# Machine-learning estimates for materials that may not exist (not first-principles results)

Q: What does ML-r2SCAN with HSE06 band edges give for interstitial H in LiNbO3 in R-3 (in the growth that favours it most) (remark: further charges may be stable)?
A: The formation energy with Fermi level in mid gap is 0.19 eV.

Task: estimate the ML-r2SCAN with HSE06 band edges result for interstitial H in MgZn3Se4 in I-42m (in the growth that favours it most) (remark: further charges may be stable).
Answer: formation energy with Fermi level in mid gap 1.99 eV